Please note that all values here are machine-learned estimates of the indicated method's results, not actual calculations or measurements. Some random noise has been added.

For the interfacial segregation energy for the GdSi2/Ge(001) heterointerface hosting the Cl interstitial (remark: an idealized interface), the ML-r2SCAN value is about -5.33 eV.
ML-r2SCAN | the Se-on-Si substitution where Y5Ge3 (Mn5Si3 type) meets Si(111) (remark: an idealized interface) | interfacial segregation energy | about -3.5 eV
Checked the ML-r2SCAN segregation energy for the amorphous Al2O3/Si(001) interface with Zn at an interstitial site (remark: an idealized interface; a learned potential made the glass) and got -0.2 eV.
The best-site segregation energy (interface minus semiconductor interior) obtained with ML-r2SCAN for the Ru_i defect at the boundary between Si(001) and a film of amorphous Sc0.9Hf0.1O1.55 (remark: an idealized interface; a learned potential made the glass) is -0.04 eV.
ML-r2SCAN segregation energy per atom (most stable interface position minus a position inside the semiconductor) for substitutional Sb sitting between the Hf5Ge3 film and the Si(111) surface (remark: an idealized interface): about -0.63 eV.
The ML-r2SCAN interface segregation energy (referenced to the dopant inside the semiconductor, negative if the best interface site attracts it) for the As-on-Si substitution at the plane of contact between Mo3Ga and Si(111) (remark: an idealized interface) is about -1.1 eV.
System: PdSn on Si(111) with one Zr atom in an interstitial position at the interface (remark: an idealized interface); functional: ML-r2SCAN; interfacial segregation energy (energy at the preferred interface site, taking the semiconductor interior as zero): -3.5 eV.
For reference, the ML-r2SCAN bulk-to-interface segregation energy for an extra Zn atom between lattice sites at the interface that Ge(110) forms with Be (remark: an idealized interface) is -1.6 eV.
As for a substitutional S atom located at the Ge(001)/GdSi boundary (remark: an idealized interface), the segregation energy with ML-r2SCAN comes out at -7.1 eV.
For the NiGe (MnP type)/Si(001) heterointerface hosting Ga at a site normally held by Si (remark: an idealized interface), the dopant segregation energy (best interface site relative to the semiconductor interior, negative if the interface is preferred) at the ML-r2SCAN level of theory is -1.3 eV.
The ML-r2SCAN data give the best-site segregation energy for the Li interstitial where HfRu meets Si(001) (remark: an idealized interface) as -0.8 eV.
